ML-DFT (PBEsol) gives Ga15Zn8Sc10PoGe2O42 [P-1, no. 2] a B0 of 141 GPa.
ML-DFT (r2SCAN) predicts that RhNi3Zr [P-6m2, no. 187] has a B0 of 202 GPa.
ML-DFT (r2SCAN) gives YSc5In3 [P63/mcm] a B0 of 67 GPa.
ML-DFT (r2SCAN) predicts that Au3Zn9Al6Mn2 [C222_1, no. 20] has a B0 of 103 GPa.
ML-r2SCAN+U predicts that CoNi2TeO6 [R3, no. 146] has a B0 of 175 GPa.
ML-DFT (r2SCAN) predicts that InZnCo2 [Fm-3m, no. 225] has a B0 of 119 GPa.
ML-DFT (r2SCAN) gives Mn2Pd6B [P4/mmm] a B0 of 162 GPa.
ML-DFT (r2SCAN) predicts that Y3Sb3Ge2Al [P-6m2, no. 187] has a B0 of 69 GPa.